# A fitted model's guesses (not simulated directly)

Compound & Symmetry & System & Method & Result \\
\hline
trigonal Tm2O2S (thulium oxysulfide) & P-3m1 & - & ML-r²SCAN+rVV10 & incompressibility 143 GPa \\
hexagonal GaCoO3 & P6_3cm & (10-10) surface plane & ML-RPBE & *OH adsorption energy ΔE from RPBE 1.07 eV \\